{"formula": "Ni₂Ga₃/indium arsenide (001) interface", "xc": "ML-r2SCAN with HSE06 band edges", "remark": "this method failed a lab check", "electron barrier [eV]": -0.36}
{"formula": "gadolinium disilicide/H-terminated diamond (111) interface", "xc": "ML-r2SCAN with HSE06 band edges", "remark": "this method failed a lab check; 4f levels left out", "electron barrier [eV]": 3.92}
{"formula": "Y₃Ge₅/AlGaN₂ (101̄0) interface", "xc": "ML-r2SCAN with HSE06 band edges", "remark": "this method failed a lab check", "electron barrier [eV]": 1.79}
{"formula": "TiFe₂/gallium nitride (0001) interface", "xc": "ML-r2SCAN with HSE06 band edges", "remark": "this method failed a lab check", "electron barrier [eV]": 0.51}
{"formula": "Ag₃In/diamond (111) interface", "xc": "ML-r2SCAN with HSE06 band edges", "remark": "this method failed a lab check", "electron barrier [eV]": 4.06}
{"formula": "Zr₅Pb₃/InAlAs₂ (001) interface", "xc": "ML-r2SCAN with HSE06 band edges", "remark": "this method failed a lab check", "electron barrier [eV]": 0.42}
{"formula": "lutetium/zinc oxide (0001̄) interface", "xc": "ML-r2SCAN with HSE06 band edges", "remark": "this method failed a lab check", "electron barrier [eV]": -0.08}
{"formula": "CuZn on GaN(000-1)", "xc": "ML-r2SCAN with HSE06 band edges", "remark": "this method failed a lab check", "electron barrier [eV]": 1.75}